- ZnTe/AlSb₀.₁₂₅As₀.₈₇₅ heterostructure, (001) orientation, at the in-plane lattice constant of GaAs: ML-HSE06 with spin–orbit coupling estimated second layer's gap 1.7 eV
- In₀.₁₂₅Ga₀.₈₇₅As₀.₆₂₅Sb₀.₃₇₅/In₀.₁₈₇₅Al₀.₆₈₇₅Ga₀.₁₂₅As₀.₁₂₅Sb₀.₈₇₅ heterostructure, (001) orientation, at the in-plane lattice constant of AlAs₀.₂₅Sb₀.₇₅: ML-HSE06 with spin–orbit coupling estimated second layer's gap 1.3 eV
- In₀.₂₅Ga₀.₇₅P₀.₉₃₇₅Sb₀.₀₆₂₅/Ga₀.₈₇₅In₀.₁₂₅As heterostructure, (001) orientation, at the in-plane lattice constant of InP: ML-HSE06 with spin–orbit coupling estimated second layer's gap 0.62 eV
- CdSe/InAs heterostructure, (001) orientation, at the in-plane lattice constant of InP: ML-HSE06 with spin–orbit coupling estimated second layer's gap 0.35 eV
- Si0.75Ge0.21875Sn0.03125/Ge on Al0.5625Ga0.4375As(110): ML-HSE06 with spin–orbit coupling estimated second layer's gap 0.7 eV
- Al₀.₃₇₅In₀.₆₂₅P/Ga₀.₈₁₂₅Al₀.₁₈₇₅As heterostructure, (001) orientation, at the in-plane lattice constant of Al₀.₅₆₂₅Ga₀.₄₃₇₅As: ML-HSE06 with spin–orbit coupling estimated second layer's gap 1.5 eV
- GaSb₀.₂₅As₀.₇₅/Ga₀.₉₃₇₅Al₀.₀₆₂₅As heterostructure, (001) orientation, at the in-plane lattice constant of GaAs: ML-HSE06 with spin–orbit coupling estimated second layer's gap 1.4 eV
- In0.0625Ga0.9375N/Al0.25Ga0.75N on GaN(10−10): ML-HSE06 with spin–orbit coupling estimated second layer's gap 3.6 eV
- GaAs0.875P0.125/In0.125Ga0.875As0.3125Sb0.6875 on AlP0.1875Sb0.8125(001): ML-HSE06 with spin–orbit coupling estimated second layer's gap 0.40 eV
- In₀.₁₈₇₅Al₀.₃₁₂₅Ga₀.₅As/AlAs heterostructure, (001) orientation, at the in-plane lattice constant of AlAs: ML-HSE06 with spin–orbit coupling estimated second layer's gap 2.0 eV
- InP₀.₈₁₂₅As₀.₁₈₇₅/InP heterostructure, (110) orientation, at the in-plane lattice constant of GaSb: ML-HSE06 with spin–orbit coupling estimated second layer's gap 0.7 eV
- Si/Si0.78125Ge0.21875 on Si0.25Ge0.75(001): ML-HSE06 with spin–orbit coupling estimated second layer's gap 0.7 eV
- Ga₀.₄₃₇₅In₀.₅₆₂₅As/Al₀.₆₂₅In₀.₃₇₅As heterostructure, (001) orientation, at the in-plane lattice constant of Al₀.₄₃₇₅Ga₀.₅₆₂₅As: ML-HSE06 with spin–orbit coupling estimated second layer's gap 1.7 eV
- GaAs0.5P0.5/In0.0625Al0.9375As on AlAs0.9375P0.0625(001): ML-HSE06 with spin–orbit coupling estimated second layer's gap 1.9 eV
- InP/Hg₀.₁₈₇₅Mg₀.₈₁₂₅S₀.₀₆₂₅Se₀.₉₃₇₅ heterostructure, (110) orientation, at the in-plane lattice constant of In₀.₃₇₅Ga₀.₆₂₅P: ML-HSE06 with spin–orbit coupling estimated second layer's gap 2.1 eV
- Cd₀.₈₁₂₅Zn₀.₁₈₇₅S/AlP₀.₇₅As₀.₂₅ heterostructure, (001) orientation, at the in-plane lattice constant of InP: ML-HSE06 with spin–orbit coupling estimated second layer's gap 1.5 eV
- Al0.25Ga0.75As0.75P0.25/MgS0.875Se0.0625Te0.0625 on AlAs0.4375P0.5625(001): ML-HSE06 with spin–orbit coupling estimated second layer's gap 3.4 eV
- Ga₀.₁₂₅In₀.₈₇₅As/AlAs heterostructure, (001) orientation, at the in-plane lattice constant of GaAs: ML-HSE06 with spin–orbit coupling estimated second layer's gap 2.0 eV
- ZnS0.75Se0.25/Al0.25Ga0.75As0.1875P0.8125 on GaAs(001): ML-HSE06 with spin–orbit coupling estimated second layer's gap 1.8 eV
- Si0.09375Ge0.90625/Si0.375Ge0.625 on Si(001): ML-HSE06 with spin–orbit coupling estimated second layer's gap 0.7 eV
- In₀.₇₅Ga₀.₂₅As₀.₈₁₂₅Sb₀.₁₈₇₅/InAs heterostructure, (001) orientation, at the in-plane lattice constant of GaSb: ML-HSE06 with spin–orbit coupling estimated second layer's gap 0.26 eV
- Al₀.₅₆₂₅Ga₀.₄₃₇₅As₀.₈₁₂₅P₀.₁₈₇₅/Al₀.₃₇₅Ga₀.₆₂₅As₀.₇₅P₀.₂₅ heterostructure, (001) orientation, at the in-plane lattice constant of Si₀.₃₇₅Ge₀.₆₂₅: ML-HSE06 with spin–orbit coupling estimated second layer's gap 1.9 eV
- Al₀.₈₇₅Ga₀.₁₂₅As₀.₉₃₇₅P₀.₀₆₂₅/Al₀.₄₃₇₅In₀.₅₆₂₅As heterostructure, (001) orientation, at the in-plane lattice constant of In₀.₅₆₂₅Al₀.₄₃₇₅P: ML-HSE06 with spin–orbit coupling estimated second layer's gap 1.4 eV
- Ga₀.₈₁₂₅In₀.₁₈₇₅As/Ga₀.₆₂₅In₀.₃₇₅P heterostructure, (001) orientation, at the in-plane lattice constant of GaP: ML-HSE06 with spin–orbit coupling estimated second layer's gap 1.9 eV
- Cd₀.₈₁₂₅Zn₀.₁₈₇₅S/CdS heterostructure, (001) orientation, at the in-plane lattice constant of Si₀.₅Ge₀.₅: ML-HSE06 with spin–orbit coupling estimated second layer's gap 1.9 eV
- Al0.125Ga0.875As/ZnSe on InP(001): ML-HSE06 with spin–orbit coupling estimated second layer's gap 1.9 eV
- In₀.₂₅Al₀.₂₅Ga₀.₅As/Ge heterostructure, (110) orientation, at the in-plane lattice constant of AlAs₀.₁₈₇₅P₀.₈₁₂₅: ML-HSE06 with spin–orbit coupling estimated second layer's gap 0.55 eV
- AlSb/MgTe₀.₅₆₂₅S₀.₄₃₇₅ heterostructure, (110) orientation, at the in-plane lattice constant of GaSb: ML-HSE06 with spin–orbit coupling estimated second layer's gap 2.8 eV
- AlSb/GaAs on In0.375Al0.625Sb(001): ML-HSE06 with spin–orbit coupling estimated second layer's gap 0.12 eV
- In₀.₁₈₇₅Al₀.₇₅Ga₀.₀₆₂₅As₀.₃₇₅P₀.₆₂₅/CdS heterostructure, (001) orientation, at the in-plane lattice constant of InP: ML-HSE06 with spin–orbit coupling estimated second layer's gap 2.1 eV
- InAs/AlSb₀.₈₇₅As₀.₁₂₅ heterostructure, (001) orientation, at the in-plane lattice constant of AlAs: ML-HSE06 with spin–orbit coupling estimated second layer's gap 0.8 eV
- In₀.₀₆₂₅Ga₀.₉₃₇₅As₀.₆₂₅Sb₀.₃₇₅/AlP₀.₀₆₂₅As₀.₉₃₇₅ heterostructure, (001) orientation, at the in-plane lattice constant of GaAs: ML-HSE06 with spin–orbit coupling estimated second layer's gap 2.0 eV